crystal & space group & method & electron effective mass m* [mₑ] \\
\hline
AlHfO$_{2}$(BO$_{3}$) & C2/c, monoclinic & ML-DFT (r2SCAN) & 1.61 \\